Surrogate-model predictions

According to ML-predicted r2SCAN, the interstitial As atom in the 0 charge state in 4H-SiC has an activation energy for migration of 1.81 eV.
At the ML-estimated r2SCAN level, the -2 state of Be-site Cu with an adjacent Be vacancy in BeO (wurtzite) shows a migration barrier of 1.92 eV.
At the ML-predicted r2SCAN level, interstitial Mo [+4] in AlAs (zinc-blende) shows a migration barrier of 1.91 eV.
According to surrogate r2SCAN, Nb_Zn bound to a nearest-neighbour Zn vacancy with charge +1 in zinc-blende ZnSe has an activation energy for migration of 1.72 eV.
At the ML-predicted r2SCAN level, Pd_int(+2) in Si (Fd-3m) (diamond-cubic) shows a hopping barrier for long-range diffusion of 0.6 eV.
According to ML-predicted r2SCAN, the Mn interstitial with charge +2 in TiO2 (I41/amd) (anatase) has an energy barrier for diffusion (excluding formation) of 0.76 eV.
According to ML-estimated r2SCAN, interstitial As atoms carrying total charge +1 in In2O3 (bixbyite) has a kinetic barrier to long-range diffusion of 1.22 eV.
At the ML-predicted HSE06 level, vanadium interstitial migration in rutile germania (P4<sub>2</sub>/mnm) (+2 charge state) shows a migration barrier of 1.26 eV.
According to surrogate HSE06, Ti_int carrying total charge +4 in ZnO (P63mc) (wurtzite) has an activation energy for migration of 1.53 eV.
According to surrogate r2SCAN, Zn migration by the interstitial mechanism in ZrO2 (P21/c) (monoclinic, charge +2) has a migration energy of 2.15 eV.
According to ML-r2SCAN, migration of interstitial B in Sc2O3 (Ia-3) (bixbyite, charge +1) has a kinetic barrier to long-range diffusion of 1.51 eV.
According to ML-r2SCAN, W(i)^+1 in monoclinic HfO2 has a hopping barrier for long-range diffusion of 2.94 eV.
According to ML-HSE06, Pt_int^+1 in MgO (Fm-3m) (rock-salt) has a long-range migration barrier of 0.71 eV.
At the ML-r2SCAN level, interstitially diffusing S [0] in ZrSiO4 (zircon-type) shows an energy barrier for diffusion (excluding formation) of 0.41 eV.
At the ML-estimated HSE06 level, Te on the O site paired with a O vacancy in the +2 charge state in Al2O3 (corundum) shows an energy barrier for diffusion (excluding formation) of 3.38 eV.
According to estimated r2SCAN, Co in interstitial configuration carrying total charge 0 in GaN (P63mc) (wurtzite) has an activation energy for migration of 0.66 eV.
At the ML-estimated HSE06 level, C_N–V_N pair with charge +2 in Si3N4 (β-phase) shows a migration enthalpy of 3.98 eV.
At the ML-estimated r2SCAN level, Ga-site Ni with an adjacent Ga vacancy [-2] in Ga2O3 (C2/m) (β-phase) shows an energy barrier for diffusion (excluding formation) of 2.28 eV.
At the ML-r2SCAN level, Au migration by the interstitial mechanism in YF3 (Pnma) (orthorhombic, charge +2) shows a long-range migration barrier of 1.56 eV.
At the ML-estimated r2SCAN level, vacancy-assisted Re on La sites (with V_La) in the -4 charge state in hexagonal La2O3 shows a diffusion barrier of 1.94 eV.
According to surrogate r2SCAN, Nb_Zr–V_Zr pair in ZrN (rock-salt) has a kinetic barrier to long-range diffusion of 4.44 eV.
At the estimated r2SCAN level, mobile interstitial Te, q = +2 in ZnS (zinc-blende) shows a long-range migration barrier of 1 eV.